Estimates, from a fitted model

# ML-estimated elastic constant c44 [GPa]
InGa3Sb4 | 38.5
AlCrSeO6 | 88
PbAgClO | 7.7
Cs2AgTbCl6 | 8.0
Eu3AlBi7 | 17.6
AlO | 75
Ag0.99Au0.01 | 47.3
HClO3 (P63) | 6.2